Output of a DFT surrogate for possibly hypothetical materials.

Compound; Functional; Ev(Al2O3) - Ev(MgO) [eV]
monoclinic Al2O3(100) on a B1 MgO(100) substrate; ML-r²SCAN+rVV10 with HSE06 band edges; -0.35